Neural-network predictions for possibly hypothetical materials (not simulated directly).

Crystal  Symmetry  System  Theory  Remark  Result
Sb2InS4  R-3m  -  ML-LDA  -  predicted band-gap energy 0.00 eV
a-LuBON (38.8 at.% Lu, 3.4 at.% B, 46.8 at.% O and 11 at.% N)  -  -  ML-r²SCAN+rVV10  a learned potential made the glass  elastic modulus 117 GPa
a-YO0.91N0.39/4H-SiC stack  -  -  ML-r²SCAN with hybrid band edges  a learned potential made the glass; this method failed a lab check  conduction band offset (CBO, the insulator relative to the semiconductor) -0.44 eV
a-ZrO2 with a La3Cr metal gate, with 4.5 O/nm² at the interface  -  -  ML-r2SCAN  a learned potential made the glass; this method failed a lab check  eWF 3.50 eV
CsAuIn2S4  P-3m1  -  ML-r2SCAN  -  r2SCAN high-frequency relative permittivity 5.66
La (111)/VSi2 (11−21) (C40 type) stack  -  -  ML-r²SCAN+rVV10  this method failed a lab check  W_sep 2.77 J/m2
TlHClF  Ima2  -  ML-HSE06  -  predicted band-gap energy 4.09 eV
Cd2TiO4  P4_322  V_O^{0}, at the O-rich extreme  ML-r2SCAN  -  E_f 3.86 eV
film of cubic Mo3Si (100) on cubic Bi2Sn2O7 (110)  -  -  ML-r²SCAN+rVV10 with HSE06 band edges  this method failed a lab check  ΦBn 0.75 eV
monolayer SnS on IrTe2  -  -  ML-r²SCAN+rVV10  -  unrelaxed work of separation W_sep 0.39 J/m2
LiBr  P63/mmc  (0001) surface  ML-r2SCAN  -  surface energy σ 0.14 J/m2
ErNiSn3  Cmmm  (131) surface  ML-r2SCAN  -  E_vac − EF 4.13 eV
PbYIO6  P-31c  V_I, at the allowed chemical potentials that minimize its formation energy  ML-r²SCAN with HSE06 band edges  further charges may be stable  formation energy ΔEf with the Fermi level at the center of the bandgap 5.84 eV
film of hexagonal Tc (0001) on hexagonal CdBr2 (0001) [4H polytype], fit 2  -  -  ML-r²SCAN+rVV10 with HSE06 band edges  this method failed a lab check  ΦBn 0.12 eV
Cmc21 SrBi2Ta2O9(100) on P3121 Te(10-10)  -  -  ML-r²SCAN+rVV10 with HSE06 band edges  -  valence-band edge of the film above that of the substrate -3.14 eV
amorphous W59Ge24Ti17 oxide  -  -  ML-r2SCAN  a learned potential made the glass  total dielectric constant (electronic + ionic) 10.1